The following values are all machine-learning estimates of the named functional's results, rather than calculations or measurements. Some random noise has been added.

Evaluating the interface segregation energy (lowest-energy interface site minus semiconductor bulk site) for one Zn atom in an interstitial position at the interface between Hf5Ge3 and Si(111) (remark: an idealized interface) with ML-predicted r2SCAN gives about -2.2 eV.
Modelling a single Au interstitial at the Mo2C/Si(110) interface (remark: an idealized interface) with ML-predicted r2SCAN, one finds that the interfacial segregation energy (energy at the preferred interface site, taking the semiconductor interior as zero) is -2.2 eV.
The value we adopt for the ML-predicted r2SCAN interface segregation energy of substitutional N on the Si site at the interface of SiGe(001) with an overlayer of Al (remark: an idealized interface) is about -0.97 eV.
The ML-predicted r2SCAN data give the bulk-to-interface transfer energy (dopant energy at the best interface site minus that in the semiconductor) for the amorphous La2O3/Si(001) heterointerface hosting In on the Si sublattice (remark: an idealized interface; a learned potential made the glass) as about -0.3 eV.
Our ML-predicted r2SCAN estimate of the dopant segregation energy (best interface site relative to the semiconductor interior, negative if the interface is preferred) for one Ga atom in place of a host Ge atom at the junction of ZrGe2 and Ge(110) (remark: an idealized interface) is -0.8 eV.
The predicted interface segregation energy (referenced to the dopant inside the semiconductor, negative if the best interface site attracts it) for RhGa on Si(001) with the Bi_Si substitutional defect at the interface (remark: an idealized interface), using ML-predicted r2SCAN, is -1.2 eV.
We report the ML-predicted r2SCAN dopant segregation energy for Lu3Si5 (AlB2 type with ordered vacancies) on Si(111) with the Pd interstitial at the interface (remark: an idealized interface) as -1.0 eV.
For Pd (fcc) on Si(001) with the Sc interstitial at the interface (remark: an idealized interface), the segregation energy (best interface site versus semiconductor bulk, negative values favour pile-up) expected from ML-predicted r2SCAN is -2.75 eV.
What does ML-predicted r2SCAN give for the segregation energy of the IrGa/Si(111) interface with a single Ru interstitial (remark: an idealized interface)? -2.09 eV.
The table lists the ML-predicted r2SCAN minimum segregation energy (interface minus semiconductor interior, at the most favourable site) for the amorphous La2O3/Ge(001) heterointerface hosting an interstitial Ta atom (remark: an idealized interface; a learned potential made the glass) as -6.5 eV.
Turning to the B_i defect at the Si(111) face beneath a layer of Zr2Si (remark: an idealized interface), the ML-predicted r2SCAN bulk-to-interface transfer energy (dopant energy at the best interface site minus that in the semiconductor) amounts to about -4.0 eV.
Using ML-predicted r2SCAN, we find that the segregation energy (final minus initial energy as the dopant leaves the semiconductor interior for the best interface site) for the N-on-Si substitution at the plane of contact between ZrB12 and Si(110) (remark: an idealized interface) is about -1.5 eV.
